Estimates for ideal, clean interfaces

ML-predicted r²SCAN+rVV10 predicts that F-43m ZnS(110) on Cmc21 SrBi2Ta2O9(100) has a separation work of 0.64 J m-2.